Estimates, from a fitted model

ML-estimated heat of formation [eV per atom]:
Y0.6Sc0.4H2.9 (P-3c1) -0.60
InCl3 (P63/m) -1.40
Tl7Pd3 -0.19
TbSbF6 -3.33
HoCoTe3 -0.84
YCsMn2S4 -1.60
BeSeO4 -1.54
Bi2Te2.92Se0.08 -0.16
CdSeO4 -1.09
GdBi2 -0.71
Al2CuCrCl11 -1.48
Al2GeS5 -1.02
Cs5Te3 -1.17
Cs2CrSe4 -0.94
RbH2PS3 (P21/c) -0.60
Cr0.48Re0.52O2 -1.93
GePt3 (Pmmn) -0.39
MnP2S6 -0.50
In2O16P4Zn3 -2.32
Rb2PtCl4 -1.58
PrBO3 (Pnma) -3.40
FeNi2GeSe4 -0.38
Cd(LaO2)2 -3.02
Sr(HO)2 -2.01
Cr5Ge3 -0.12
Li3CrF6 -3.13
Co3Pb 0.16
Sc3Eu2I13 -1.55
Na3MoN3 -0.47
Gd21Pt8 -0.77
InVNi2 -0.15
Zn3AgPb3BrO11 -1.10